ML-r2SCAN+rVV10 predicts that Ir(001) on B-ended VB2(0001) (aluminium diboride structure) (remark: this method failed a lab check) has a work of separation of 5.19 J/m².
ML-r2SCAN+rVV10 predicts that the Co(0001)/TaN-terminated Ta₂N(101̄1) interface (remark: this method failed a lab check) has a work of separation of 3.25 J/m².
ML-r2SCAN+rVV10 predicts that the Pt₃Sn(111)/C49-type TiSi₂(001) interface (remark: this method failed a lab check) has a work of separation of 3.52 J/m².
ML-r2SCAN+rVV10 predicts that the Zn(0001)/IrO₂(100) interface (remark: this method failed a lab check) has a work of separation of 2.17 J/m².
ML-r2SCAN+rVV10 predicts that Tl(0001) on MoN(0001) (δ-MoN structure) (remark: this method failed a lab check) has a work of separation of 1.37 J/m².
ML-r2SCAN+rVV10 predicts that the Na(110)/α-cristobalite-type SiO₂(111) interface (remark: this method failed a lab check) has a work of separation of 0.92 J/m².
ML-r2SCAN+rVV10 predicts that the Sn(100)/Mo₂C(101) interface (remark: this method failed a lab check) has a work of separation of 2.52 J/m².
ML-r2SCAN+rVV10 gives the Nb(110)/Pt₂Si(101) interface (remark: this method failed a lab check) a work of separation of 3.88 J/m².